Cs$_2$PaMo$_3$O$_{12}$ (R$\bar{3}$m, No. 166) / ML-DFT (r2SCAN) / interband imaginary permittivity ε″ at 3 eV 0.76
La3Y3Ga4Sn2Pt (R3m) / ML-DFT (r2SCAN) / interband imaginary permittivity ε″ at 3 eV 13
Y6BaSb2Se3 (C2/m) / ML-r2SCAN+rVV10 / interband imaginary permittivity ε″ at 3 eV 6.8
La2MoRh3 (Cm) / ML-DFT (r2SCAN) / interband imaginary permittivity ε″ at 3 eV 21
TaNiAl$_2$ (P4/mmm, No. 123) / ML-DFT (r2SCAN) / interband imaginary permittivity ε″ at 3 eV 15
ZnNb$_5$Mn$_6$ (Immm, No. 71) / ML-DFT (r2SCAN) / interband imaginary permittivity ε″ at 3 eV 25
Y$_2$IrAuGa$_4$ (Amm2, No. 38) / ML-DFT (r2SCAN) / interband imaginary permittivity ε″ at 3 eV 14
Sr$_2$ScNi$_4$Si$_3$ (P$\bar{4}$m2, No. 115) / ML-DFT (r2SCAN) / interband imaginary permittivity ε″ at 3 eV 9
MnCo$_3$ (P4/mmm, No. 123) / ML-DFT (r2SCAN) / interband imaginary permittivity ε″ at 3 eV 16
YPtZn (Cmcm, No. 63) / ML-DFT (r2SCAN) / interband imaginary permittivity ε″ at 3 eV 8
CuAl$_6$Ga (P4/mmm, No. 123) / ML-DFT (r2SCAN) / interband imaginary permittivity ε″ at 3 eV 9
Sr2CuZn6Al (R-3m) / ML-DFT (r2SCAN) / interband imaginary permittivity ε″ at 3 eV 10
Al2Ga2Ni3Pt2 (P1) / ML-DFT (r2SCAN) / interband imaginary permittivity ε″ at 3 eV 11
PdGa$_2$ (C2/c, No. 15) / ML-DFT (r2SCAN) / interband imaginary permittivity ε″ at 3 eV 16
Mn7Rh (Im-3m) / ML-DFT (r2SCAN) / interband imaginary permittivity ε″ at 3 eV 15
CaTi$_2$ZnCo$_2$SbP (I4/mmm, No. 139) / ML-DFT (r2SCAN) / interband imaginary permittivity ε″ at 3 eV 14
TaPdB$_2$ (P4/mmm, No. 123) / ML-DFT (r2SCAN) / interband imaginary permittivity ε″ at 3 eV 14
O$_8$SnBi$_2$ (Immm, No. 71) / ML-DFT (r2SCAN) / interband imaginary permittivity ε″ at 3 eV 2.7
Rh2CoGe4 (R-3m) / ML-DFT (r2SCAN) / interband imaginary permittivity ε″ at 3 eV 13
SrGa$_6$In$_6$ (Immm, No. 71) / ML-DFT (r2SCAN) / interband imaginary permittivity ε″ at 3 eV 9
La$_3$AuHg (Pm$\bar{3}$m, No. 221) / ML-DFT (r2SCAN) / interband imaginary permittivity ε″ at 3 eV 5.4
CeSrSi2 (Amm2) / ML-DFT (r2SCAN) / interband imaginary permittivity ε″ at 3 eV 13
Ni$_4$AlAu (Pmc2$_1$, No. 26) / ML-DFT (r2SCAN) / interband imaginary permittivity ε″ at 3 eV 10
Np$_3$Zn$_3$Ni$_4$Rh$_2$ (Cmmm, No. 65) / ML-DFT (r2SCAN) / interband imaginary permittivity ε″ at 3 eV 16
Y2IrAgGa4 (Amm2) / ML-DFT (r2SCAN) / interband imaginary permittivity ε″ at 3 eV 14
BaAgTl$_3$ (I4mm, No. 107) / ML-DFT (r2SCAN) / interband imaginary permittivity ε″ at 3 eV 11
Y$_2$Zn$_5$Si (Cmcm, No. 63) / ML-DFT (r2SCAN) / interband imaginary permittivity ε″ at 3 eV 15
CaRhIrIn (F$\bar{4}$3m, No. 216) / ML-DFT (r2SCAN) / interband imaginary permittivity ε″ at 3 eV 8
ZnIn$_2$Ga$_{12}$Pd$_3$ (C2, No. 5) / ML-DFT (r2SCAN) / interband imaginary permittivity ε″ at 3 eV 13
Ca$_4$InTa$_3$N$_8$ (R$\bar{3}$m, No. 166) / ML-DFT (r2SCAN) / interband imaginary permittivity ε″ at 3 eV 7.6
Ta$_4$Ga$_5$Rh$_2$ (C2/m, No. 12) / ML-DFT (r2SCAN) / interband imaginary permittivity ε″ at 3 eV 18
Sr$_3$Ga$_2$Ge$_3$ (Cmcm, No. 63) / ML-DFT (r2SCAN) / interband imaginary permittivity ε″ at 3 eV 17